Throughout this document, values are a machine-learned model's estimates of what the named functional would produce, not calculations or measurements. Some random noise has been added.

Density functional theory with ML-hybrid DFT (HSE06) puts the binding energy (positive if they attract) (between neutral defects) for a complex of interstitial Pt and interstitial Zr (Pt_i–Zr_i) in magnesia at about 5.8 eV.
Evaluating the segregation energy per atom (most stable interface position minus a position inside the semiconductor) for a single Ru interstitial at the interface that SiGe(001) forms with Lu (remark: an idealized interface) with ML-DFT (r2SCAN) gives -2.26 eV.
Density functional theory with ML-DFT (r2SCAN) puts the relaxed work of adhesion for a layer of Rh(111) on a substrate of LaScO3(001) with Al at an areal density of 8.6 nm^-2 sandwiched between them (remark: not checked against measurements) at 1.3 J/m^2.
For a system consisting of the Hf3Si2/Si(111) interface with one Zr atom in an interstitial position (remark: an idealized interface), the ML-DFT (r2SCAN) dopant segregation energy (best interface site relative to the semiconductor interior, negative if the interface is preferred) is about -2.1 eV.
The entry for ScB2 on Si(001) with the Zn_i defect at the interface (remark: an idealized interface) records the ML-DFT (r2SCAN) interface segregation energy as -1.9 eV.
Note on the (Ni$_{\mathrm{i}}$ + W$_{\mathrm{i}}$) complex in cassiterite (SnO$_{2}$): pair binding energy (neutral defects, positive if bound) with ML-hybrid DFT (HSE06) is about 0.5 eV.
The pair binding energy (neutral pair from neutral constituents, positive means attraction) obtained with ML-hybrid DFT (HSE06) for germanium-site calcium neighboring silicon-site chromium in zincblende Si0.5Ge0.5 (an ordered alloy) is 1.97 eV.
In the case of a vacancy of Ge next to interstitial Al in zinc-blende SiGe (F-43m, an ordered alloy), the binding energy of the complex (neutral defects, positive means attraction) from ML-hybrid DFT (HSE06) is 4.6 eV.
[ML-DFT (r2SCAN)] The energy of segregation (dopant at the optimal interface site minus dopant in the semiconductor) for an interface between Ca5Ge3 and Si(110) containing Te on the Si sublattice (remark: an idealized interface) is -2.6 eV.
The ML-DFT (r2SCAN) data give the relaxed film-substrate work of separation for the AgMg(110)/MoB(112) interface with a sheet density of 2.6e14 B atoms per cm² (remark: not checked against measurements) as 2.2 J/m^2.
If ML-hybrid DFT (HSE06) is used for the Ga-Al pair (Ga_Ca–Al_i) in fluorite calcium difluoride, the resulting E_bind (energy released on pairing) for neutral defects is about 2.2 eV.
Result for a barium substitutional on indium paired with the boron interstitial in bixbyite In2O3, ML-hybrid DFT (HSE06) level, binding energy (neutral pair from neutral constituents, energy released on pairing): about 4.1 eV.
The short answer is that the ML-hybrid DFT (HSE06) trapping energy (energy released when the neutral cluster binds one more neutral interstitial) for Nb at an interstitial site bound to a vacant site bordered by one Ga in substitutional positions in α-Ge is about 2.8 eV.
Applied to Re-terminated ReB2(0001) coated with Au(111), with 5.9 atoms of C per square nanometre at the boundary (remark: this method has passed no lab check, and failed one on pairs that react), ML-r2SCAN+rVV10 gives the relaxed work of separation (cost per unit area of detaching the film, with the impurity on the more favourable face) as 2.6 J/m^2.
For interstitial lithium complexed with substitutional zirconium on the scandium site in C-type Sc2O3, we find the ML-hybrid DFT (HSE06) association energy (positive = bound) for neutral pair from neutral constituents to be 0.3 eV.
According to ML-hybrid DFT (HSE06), the pair binding energy for neutral pair from neutral constituents (positive = bound) for a vacancy of Si next to interstitial vanadium in zinc-blende SiGe (F-43m, an ordered alloy) equals 3.0 eV.
Entry for an interface holding a sheet density of 1.1e15 N atoms per cm² between W(110) and MgO(001) (remark: not checked against measurements): ML-DFT (r2SCAN) interfacial work of separation = 0.4 J/m^2.
Estimated segregation energy (negative when the best interface site is more stable than a site inside the semiconductor) for the Cu/SiGe(110) interface with the Cu_i defect (remark: an idealized interface) (ML-DFT (r2SCAN)): -2.1 eV.
